Surrogate-model predictions

Task: estimate the ML-predicted r2SCAN+rVV10 result for the SrTiN2(001)/Sb2Se3(100) interface.
Answer: ideal work of separation 0.48 J/m2